crystal & method & remark & result \\
\hline
ZnSe/In0.1875Al0.25Ga0.5625As0.25Sb0.75 on AlAs0.25Sb0.75(001) & ML-HSE06 + spin-orbit coupling & this method failed a lab check & CBO (In0.1875Al0.25Ga0.5625As0.25Sb0.75 − ZnSe) 0.31 eV \\
InGaP (In content 31.25%)/In0.1875Al0.625Ga0.1875P heterojunction (substrate: Al0.375Ga0.625P(001)) & ML-HSE06 + spin-orbit coupling & this method failed a lab check & CBO (In0.1875Al0.625Ga0.1875P − In0.3125Ga0.6875P) -0.32 eV \\
In0.125Al0.125Ga0.75As/GaAs0.25Sb0.75 on InAs0.5625P0.4375(001) & ML-HSE06 + spin-orbit coupling & this method failed a lab check & CBO (GaAs0.25Sb0.75 − In0.125Al0.125Ga0.75As) 0.39 eV \\
InGaAs (In content 12.5%)/Hg0.3125Zn0.6875S0.125Se0.875 heterojunction (substrate: InAs(001)) & ML-HSE06 + spin-orbit coupling & this method failed a lab check & CBO (Hg0.3125Zn0.6875S0.125Se0.875 − In0.125Ga0.875As) 0.06 eV \\
Hg0.125Zn0.875Se0.9375Te0.0625/indium phosphide heterojunction (substrate: AlAs0.25Sb0.75(001)) & ML-HSE06 + spin-orbit coupling & this method failed a lab check & CBO (InP − Hg0.125Zn0.875Se0.9375Te0.0625) -0.05 eV \\
GaPSb (Sb content 93.75%)/HgMgSe (Hg content 50%) heterojunction (substrate: ZnTe(001)) & ML-HSE06 + spin-orbit coupling & this method failed a lab check & CBO (Hg0.5Mg0.5Se − GaP0.0625Sb0.9375) -0.61 eV \\
InGaP (In content 75%)/In0.5Al0.5As0.5P0.5 heterojunction (substrate: Al0.75Ga0.25As(001)) & ML-HSE06 + spin-orbit coupling & this method failed a lab check & CBO (In0.5Al0.5As0.5P0.5 − In0.75Ga0.25P) 0.34 eV \\
CdSSe (Se content 56.25%)/Hg0.0625Cd0.9375S0.25Se0.75 heterojunction (substrate: InSb(110)) & ML-HSE06 + spin-orbit coupling & this method failed a lab check & CBO (Hg0.0625Cd0.9375S0.25Se0.75 − CdS0.4375Se0.5625) -0.07 eV \\
InAlP (In content 37.5%)/In0.625Al0.375As0.8125Sb0.1875 heterojunction (substrate: In0.375Al0.625As(001)) & ML-HSE06 + spin-orbit coupling & this method failed a lab check & CBO (In0.625Al0.375As0.8125Sb0.1875 − In0.375Al0.625P) -0.13 eV \\
gallium antimonide/AlAsSb (Sb content 56.25%) heterojunction (substrate: AlSb(001)) & ML-HSE06 + spin-orbit coupling & this method failed a lab check & CBO (AlAs0.4375Sb0.5625 − GaSb) 0.20 eV \\
In0.9375Ga0.0625As0.3125P0.6875/indium phosphide heterojunction (substrate: GaSb(110)) & ML-HSE06 + spin-orbit coupling & this method failed a lab check & CBO (InP − In0.9375Ga0.0625As0.3125P0.6875) 0.12 eV \\
InAsP (P content 75%)/gallium arsenide heterojunction (substrate: GaAs(001)) & ML-HSE06 + spin-orbit coupling & this method failed a lab check & CBO (GaAs − InAs0.25P0.75) 0.26 eV \\
Si0.8125Ge0.0625Sn0.125/silicon heterojunction (substrate: Si0.625Ge0.375(001)) & ML-HSE06 + spin-orbit coupling & this method failed a lab check & CBO (Si − Si0.8125Ge0.0625Sn0.125) -0.23 eV \\
GaAsSb (Sb content 75%)/gallium antimonide heterojunction (substrate: GaAs(001)) & ML-HSE06 + spin-orbit coupling & this method failed a lab check & CBO (GaSb − GaAs0.25Sb0.75) 0.00 eV \\
aluminum antimonide/In0.25Al0.75As0.3125Sb0.6875 heterojunction (substrate: GaAs0.0625Sb0.9375(001)) & ML-HSE06 + spin-orbit coupling & this method failed a lab check & CBO (In0.25Al0.75As0.3125Sb0.6875 − AlSb) -0.04 eV \\
AlGaSb (Al content 87.5%)/aluminum antimonide heterojunction (substrate: GaSb(110)) & ML-HSE06 + spin-orbit coupling & this method failed a lab check & CBO (AlSb − Al0.875Ga0.125Sb) 0.00 eV \\
indium arsenide/In0.125Al0.1875Ga0.6875As0.8125P0.1875 heterojunction (substrate: GaSb(001)) & ML-HSE06 + spin-orbit coupling & this method failed a lab check & CBO (In0.125Al0.1875Ga0.6875As0.8125P0.1875 − InAs) 0.40 eV \\
Al0.3125Ga0.6875N/In0.3125Al0.6875N on GaN(0001) & ML-HSE06 + spin-orbit coupling & this method failed a lab check & CBO (In0.3125Al0.6875N − Al0.3125Ga0.6875N) -0.57 eV \\
In0.1875Al0.8125N/Al0.8125Ga0.1875N on GaN(0001) & ML-HSE06 + spin-orbit coupling & this method failed a lab check & CBO (Al0.8125Ga0.1875N − In0.1875Al0.8125N) 0.73 eV \\
AlGaSb (Al content 25%)/AlGaSb (Al content 50%) heterojunction (substrate: InAs(001)) & ML-HSE06 + spin-orbit coupling & this method failed a lab check & CBO (Al0.5Ga0.5Sb − Al0.25Ga0.75Sb) 0.16 eV \\
AlGaAs (Al content 62.5%)/Al0.875Ga0.125As0.6875Sb0.3125 heterojunction (substrate: GaAs(001)) & ML-HSE06 + spin-orbit coupling & this method failed a lab check & CBO (Al0.875Ga0.125As0.6875Sb0.3125 − Al0.625Ga0.375As) -0.20 eV \\
MgSeTe (Te content 18.75%)/zinc telluride heterojunction (substrate: GaAs(001)) & ML-HSE06 + spin-orbit coupling & this method failed a lab check & CBO (ZnTe − MgSe0.8125Te0.1875) 0.36 eV \\
InAlP (In content 6.25%)/GaAsSb (Sb content 62.5%) heterojunction (substrate: GaAs(001)) & ML-HSE06 + spin-orbit coupling & this method failed a lab check & CBO (GaAs0.375Sb0.625 − In0.0625Al0.9375P) 0.44 eV \\
AlGaN (Al content 43.75%)/MgZnO (Mg content 25%) heterojunction (substrate: In0.375Al0.625N(10−10)) & ML-HSE06 + spin-orbit coupling & this method failed a lab check & CBO (Mg0.25Zn0.75O − Al0.4375Ga0.5625N) -0.41 eV \\
Si0.71875Ge0.21875Sn0.0625/In0.0625Al0.3125Ga0.625As heterojunction (substrate: Ge(110)) & ML-HSE06 + spin-orbit coupling & this method failed a lab check & CBO (In0.0625Al0.3125Ga0.625As − Si0.71875Ge0.21875Sn0.0625) 0.40 eV \\
HgCdTe (Hg content 68.75%)/CdSeTe (Te content 75%) heterojunction (substrate: CdTe(110)) & ML-HSE06 + spin-orbit coupling & this method failed a lab check & CBO (CdSe0.25Te0.75 − Hg0.6875Cd0.3125Te) 0.53 eV \\
InAsP (P content 68.75%)/InGaP (In content 81.25%) heterojunction (substrate: InP(001)) & ML-HSE06 + spin-orbit coupling & this method failed a lab check & CBO (In0.8125Ga0.1875P − InAs0.3125P0.6875) 0.19 eV \\
GaAs0.6875Sb0.3125/In0.1875Al0.0625Ga0.75As0.875Sb0.125 on GaAs(110) & ML-HSE06 + spin-orbit coupling & this method failed a lab check & CBO (In0.1875Al0.0625Ga0.75As0.875Sb0.125 − GaAs0.6875Sb0.3125) -0.15 eV \\
In0.0625Ga0.9375P0.1875Sb0.8125/Zn0.25Cd0.75Se0.875Te0.125 heterojunction (substrate: CdSe0.6875Te0.3125(001)) & ML-HSE06 + spin-orbit coupling & this method failed a lab check & CBO (Zn0.25Cd0.75Se0.875Te0.125 − In0.0625Ga0.9375P0.1875Sb0.8125) -0.21 eV \\
Si0.28125Ge0.71875/AlAs0.25Sb0.75 on In0.1875Ga0.8125P(001) & ML-HSE06 + spin-orbit coupling & this method failed a lab check & CBO (AlAs0.25Sb0.75 − Si0.28125Ge0.71875) -0.39 eV \\
InGaAs (In content 6.25%)/In0.0625Al0.5625Ga0.375As0.3125P0.6875 heterojunction (substrate: GaAs(110)) & ML-HSE06 + spin-orbit coupling & this method failed a lab check & CBO (In0.0625Al0.5625Ga0.375As0.3125P0.6875 − In0.0625Ga0.9375As) 0.22 eV \\
InAlN (In content 37.5%)/In0.25Al0.5625Ga0.1875N heterojunction (substrate: AlN(10−10)) & ML-HSE06 + spin-orbit coupling & this method failed a lab check & CBO (In0.25Al0.5625Ga0.1875N − In0.375Al0.625N) 0.31 eV \\